# Machine-learning estimates for known or invented materials (not first-principles results)

Formula, Functional, Remark, Predicted Tauc gap [eV]
amorphous Al63Hf20Mg11Si6 oxynitride with 34% N, ML-r2SCAN with HSE06's shift, a learned potential made the glass; this method failed a lab check, 4.33
non-crystalline (Si₀.₅₃Ti₀.₄₇)O₂, ML-r2SCAN with HSE06's shift, a learned potential made the glass; this method failed a lab check, 4.56